Learned estimates of DFT results (not calculations)

* As<sub>40</sub>In<sub>4</sub>Se<sub>56</sub> glass: ML-r²SCAN (remark: a learned potential made the glass) dielectric constant κ (static) 12.7
* amorphous SiO<sub>2</sub>/HfO<sub>2</sub> with a mixed-oxide dipole layer (50% Al, 50% Sn): ML-r²SCAN (remark: a learned potential made the glass; this method failed a lab check; the HfO2 is largely crystalline) V<sub>th</sub> shift 0.047 V
* Pt8 Sc1 (space group No. 139), neutral Pt vacancy defect (VPt), Pt-rich: ML-r²SCAN formation energy E<sub>f</sub> 0.91 eV
* amorphous Ga9Si4Se79Te8: an ML model of a learned potential volumetric mass density 4.26 g/cm3